Approximate values: calculated results with some random noise added.

As for a defect pair of carbon on the nitrogen site and aluminum on the boron site in hexagonal BN, the (0/+) defect level below the bottom of the conduction band with approximate HSE06 comes out at 5.2 eV.
In approximate HSE06, the (2-/-) defect level below the bottom of the conduction band associated with a defect pair of carbon on the oxygen site and beryllium on the gallium site in beta-Ga2O3 (No. 12) is about 0.01 eV.
For the (2+/4+) defect level below the bottom of the conduction band of a vacancy of N next to interstitial H in Si2N2O (Cmc21) (remark: v_N–H_i(+4) may not be converged; v_N–H_i can rearrange into a lower defect; at or just beyond a band edge in HSE06), approximate HSE06 yields 6.5 eV.
The entry for a defect pair of germanium on the yttrium site and aluminum on the yttrium site in cubic Y2O3 (remark: some electrons of Al_Y–Ge_Y(-3) may be the host's own; some electrons of Al_Y–Ge_Y(-5) may be the host's own; Al_Y–Ge_Y(-5) may not be converged) records the approximate HSE06 (5-/3-) defect level below the bottom of the conduction band as about -0.48 eV.
The approximate HSE06 (0/+) defect level below the bottom of the conduction band for a defect pair of hydrogen in an interstitial position and tin on a lattice site in C (No. 227) is about 2.55 eV.
For a system consisting of a zinc monovacancy in zincblende ZnTe, the approximate HSE06 (2-/-) defect level below the bottom of the conduction band is about 2.35 eV.
Density functional theory with approximate HSE06 puts the (5+/7+) defect level below the bottom of the conduction band for C on O's site next to Zr on Al's site in α-Al2O3 (R-3c) (remark: C_O–Zr_Al(+7) has rearranged away from the named sites; C_O–Zr_Al(+7) may not be converged; C_O–Zr_Al(+5) may not be converged; the host may rearrange around C_O–Zr_Al(+5); the host may rearrange around C_O–Zr_Al(+7)) at about 7.36 eV.
